Properties predicted by machine learning (not calculations)

formula  method  potential step due to the interface dipole [eV]
film of CsCl-type TiRe(111) on hexagonal MoTe2(0001)  ML-r²SCAN+rVV10  -0.01
film of cubic ZnSe(110) on rhombohedral ZnSnF6(01-12)  ML-r²SCAN+rVV10  -0.71
film of triclinic HfZrO4(101) [baddeleyite (-101)] on cubic SrO(100)  ML-r²SCAN+rVV10  2.50
film of α-Al(111) on tetragonal La2O2Te(103)  ML-r²SCAN+rVV10  1.32
film of brownmillerite Ca2Al2O5(010) on orthorhombic Ca2Ge(001)  ML-r²SCAN+rVV10  0.32
film of α-Ga(111) on pyrochlore Lu2Sn2O7(110)  ML-r²SCAN+rVV10  0.63
film of trigonal Mg3Sb2(0001) on cubic CdS(100), fit 2  ML-r²SCAN+rVV10  -1.09
film of cubic CaO(100) on orthorhombic CaSnO3(010)  ML-r²SCAN+rVV10  -1.97
Fm-3m DyH2(111) on Pmc21 AlGaN2(010) [wurtzite (10-10)], fit 2  ML-r²SCAN+rVV10  -1.12
film of orthorhombic Sr3P4(100) on tetragonal Sr3Ti2O7(001), fit 2  ML-r²SCAN+rVV10  2.12
R-3m Ba3P2O8(0001) on I4/mmm Ca2ZnN2(001)  ML-r²SCAN+rVV10  -1.02
film of rhombohedral RbLaO2(10-11) on cubic InP(111)A, fit 4  ML-r²SCAN+rVV10  -2.88
film of hexagonal MoTe2(0001) on tetragonal Bi2OS2(001)  ML-r²SCAN+rVV10  -0.08
film of pyrochlore-type La2Zr2O7(110) on tetragonal AgAlSe2(101), fit 3  ML-r²SCAN+rVV10  -1.58
film of cubic ScSb(100) on rhombohedral Sb2Te3(0001)  ML-r²SCAN+rVV10  0.02
film of hexagonal AuSn(10-10) on orthorhombic AlInN2(010) [wurtzite (10-10)], fit 2  ML-r²SCAN+rVV10  0.20
film of defect chalcopyrite ZnIn2Se4(001) on cubic GaAs(110), fit 2  ML-r²SCAN+rVV10  0.06
film of cubic ZnS(110) on tetragonal Ba2SnO4(001)  ML-r²SCAN+rVV10  2.71
P4/mmm Ba2Nb5O9(001) on P4mm PbTiO3(100)  ML-r²SCAN+rVV10  -1.13
film of cubic CsPbBr3(110) on orthorhombic SrHfO3(010)  ML-r²SCAN+rVV10  1.45
film of cubic ZnS(110) on monoclinic ScTaO4(110), fit 2  ML-r²SCAN+rVV10  0.79
film of tetragonal Nb3B2(110) on rhombohedral GeTe(11-20)  ML-r²SCAN+rVV10  0.17
Fm-3m MgO(100) on I-43d Th3P4(100)  ML-r²SCAN+rVV10  -0.67
film of face-centered cubic Pd(111) on tetragonal SnO2(110)  ML-r²SCAN+rVV10  -1.15
film of rutile-type RuO2(110) on cubic In2O3(110)  ML-r²SCAN+rVV10  0.78
film of rhombohedral YOF(0001) on trigonal SiO2(10-11), fit 4  ML-r²SCAN+rVV10  -2.58
Immm RbO(011) on P21/c HfO2(10-1)  ML-r²SCAN+rVV10  -1.09
film of orthorhombic BaCu2S2(001) on polar orthorhombic ZrO2(110)  ML-r²SCAN+rVV10  1.30
film of face-centered cubic Pt(110) on monoclinic V2O5(001)  ML-r²SCAN+rVV10  -1.85
film of B1 KI(100) on rhombohedral InF3(10-14)  ML-r²SCAN+rVV10  -2.02
film of monoclinic Al2O3(100) on orthorhombic Zn2SnO4(010) [spinel (110)]  ML-r²SCAN+rVV10  0.09
film of fcc Cu(100) on orthorhombic LaOS(201)  ML-r²SCAN+rVV10  1.04